Estimated by a model fitted to DFT

Q: What does ML-HSE06 give for the 1NN complex of the Li-on-Hf substitution with the Sn_Hf substitutional defect in HfO2 (Pca21)?
A: The binding energy (positive if they attract) (Fermi level at the conduction band's bottom) is -0.51 eV.

Task: estimate the ML-HSE06 result for the Ga_C-Mg_Si pair in 4H-SiC.
Answer: binding energy associated with Ga_C(+1) + Mg_Si(0) → Ga_C–Mg_Si(+1) 2.29 eV